Estimated by a model fitted to DFT

Ni3P (110)/Cs2S3 (110) was studied in estimated r2SCAN+rVV10 (remark: this method failed a lab check: work of separation), where its ideal work of separation (W_sep) equals 0.7 J/m². Within estimated r2SCAN+rVV10, F-43m AgI(111)A on Pnnm InS(010) is found to have an ideal work of separation (W_sep) of 0.4 J/m². Within estimated r2SCAN+rVV10, ZrGeO4 (112)/RbSmS2 (0001) is found to have an ideal work of separation (W_sep) of 0.4 J/m². Hf5Si3 (10-10)/Cu2SnS3 (010) was studied in estimated r2SCAN+rVV10 (remark: this method failed a lab check: work of separation), where its ideal work of separation (W_sep) equals 3.3 J/m². Ti-terminated TiB2 (0001) (aluminium diboride type) with a Hf (0001) overlayer was studied in estimated r2SCAN+rVV10 (remark: this method has passed no lab check, and failed one on pairs that react), where its separation work equals 4.4 J/m². Within estimated r2SCAN+rVV10, HfGeO4 (112) (scheelite type) with an In (101) overlayer (remark: this method failed a lab check: a work of adhesion's change between two substrates) is found to have a separation work of 1.2 J/m². HfN (100)/Zr3AlN (001) was studied in estimated r2SCAN+rVV10, where its ideal work of separation (W_sep) equals 2.6 J/m². P212121 Ag2SiO3(010) on Cmcm TlI(010) was studied in estimated r2SCAN+rVV10, where its ideal work of separation (W_sep) equals 1 J/m².